Output of a DFT surrogate for materials that may not exist (not calculations).

formula  space group  case  functional  result
CoZn2Er2Ca3Si3  P-3m1  (0001) face  ML-r²SCAN  electron work function 2.80 eV
ScYSrTe4  Pnma  -  ML-r2SCAN+rVV10  formation energy per atom -1.69 eV atom⁻¹